Approximate values from a learned model for possibly hypothetical materials:

tetragonal Y₂Ni₄CuGe₃ [P4̄m2, #115] by ML-r²SCAN (remark: without LO-TO splitting) → highest zone-center phonon frequency 270 cm⁻¹
triclinic Sr₂MgTc₂As₉P [P1̄, #2] by ML-r²SCAN (remark: without LO-TO splitting) → highest zone-center phonon frequency 383 cm⁻¹